Neural-network predictions for materials that may not exist (not simulated directly)

1. C6H14O5 [P21]: ML-r2SCAN+rVV10 predicted Eg 5.79 eV